ML estimates (not simulated directly)

We ran ML-r2SCAN, averaged at 300 K, over all directions on InGaGe4Se11S [P-1] and found that its mean hole effective mass m_h* is 2.37 mₑ. We ran ML-r2SCAN on Sb7O5F11 [C2] and found that its m_h is 8.5 mₑ. When Na4SrPd3F12 [Im-3] is calculated with ML-r2SCAN, the m_h is 23.1 mₑ. When CsNpBr5 [C2/c] is calculated with ML-r2SCAN+rVV10, the m_h is 9.2 mₑ. When Sr2AlTiSi2O9F [P1] is calculated with ML-r2SCAN, the m_h is 5.1 mₑ. When Mg2VInO6 [R3] is calculated with ML-r2SCAN+U, the m_h is 3.08 mₑ. We ran ML-r2SCAN+U on BaMnGaCuO5 [Pc] and found that its m_h is 3.5 mₑ. When Dy3AgGeS7 [P63] is calculated with ML-r2SCAN, the m_h is 1.21 mₑ. We ran ML-r2SCAN+rVV10 on Mn4GeSe2 [Fdd2] and found that its m_h is 2.23 mₑ. When KPbBP2O8 [Cc] is calculated with ML-r2SCAN, the m_h is 5.2 mₑ. When Li8PbO6 (octalithium plumbate) [C2] is calculated with ML-r2SCAN, the m_h is 3.04 mₑ. We ran ML-r2SCAN+rVV10 on CsNaAg2Te2 [P-3m1] and found that its m_h is 0.41 mₑ. When Rb2GeSe3 [C2/m] is calculated with ML-r2SCAN+rVV10, the m_h is 2.13 mₑ. We ran ML-HSE06 with spin-orbit coupling where it matters, averaged at 300 K, over all directions on Mn7InGa2Sb3S7 [Pnna] (carriers: holes) and found that its direction-averaged hole mass from HSE06 is 1.10 mₑ. When La4Cu4O9 [Pmm2] is calculated with ML-r2SCAN+U, the m_h is 2.45 mₑ. We ran ML-r2SCAN+rVV10 on C10H6P4O4S2 [P21/c] and found that its m_h is 3.9 mₑ. When RbTeS2 [P1] is calculated with ML-r2SCAN+rVV10, the m_h is 0.90 mₑ. When NaSbP2Se6 [P21] is calculated with ML-r2SCAN+rVV10, the m_h is 1.66 mₑ. When Ca2ZnWO6 [P21/c] is calculated with ML-r2SCAN, the m_h is 2.43 mₑ. When W2Co2InSb [I-42d] is calculated with ML-r2SCAN, the m_h is 0.99 mₑ. When CsZnBe3F9 [P-6c2] is calculated with ML-r2SCAN, the m_h is 16.5 mₑ. We ran ML-r2SCAN on Y2AgCuO4 [P-6m2] and found that its m_h is 3.8 mₑ. We ran ML-r2SCAN+rVV10 on Cs9SrNb3GeSe14 [P-1] and found that its m_h is 14.9 mₑ. When Cs5CuBi2 [R-3m] is calculated with ML-r2SCAN+rVV10, the m_h is 1.13 mₑ.